# Output of a DFT surrogate for possibly hypothetical materials (not calculations)

[ML-GW (G0W0@r2SCAN)] PbLa2Te4 (I-42d): estimated bandgap energy = 1.93 eV
[ML-HSE06] Sr3IrO6 (R-3): estimated bandgap energy = 2.25 eV
[ML-HSE06] Mg2ThTcO6 (Fm-3m): estimated bandgap energy = 2.84 eV
[ML-HSE06] CdZn4Te4S (I-4): estimated bandgap energy = 2.14 eV
[ML-HSE06] AlZrTe2 (P-3m1): estimated bandgap energy = 0.00 eV
[ML-HSE06] BaSrY2Ga6O14 (Cc): estimated bandgap energy = 4.95 eV
[ML-HSE06] defect chalcopyrite MgGa2Se4: estimated bandgap energy = 2.96 eV
[ML-HSE06] CsRbGd2O4 (P-6m2): estimated bandgap energy = 4.47 eV
[ML-HSE06] BaSr4Te5 (Ibam): estimated bandgap energy = 2.37 eV
[ML-HSE06] Na4SrSn4GeTe9 (P3m1): estimated bandgap energy = 1.09 eV
[ML-PBE0] Ba3Ti2O7 (I4/mmm): estimated bandgap energy = 4.18 eV
[ML-HSE06] NaZnAgAu2Br6 (Cc): estimated bandgap energy = 3.56 eV
[ML-HSE06] Rb3Li4Nb3O10 (R-3c): estimated bandgap energy = 1.24 eV
[ML-G0W0 with spin-orbit coupling] Rb2(SH)Cl (P2_1/m): estimated bandgap energy = 6.30 eV
[ML-HSE06] CaFe4(AsO4)2(SO4)4 (Fddd): estimated bandgap energy = 3.31 eV
[ML-evGW0] CaOSe (P2_13): estimated bandgap energy = 4.41 eV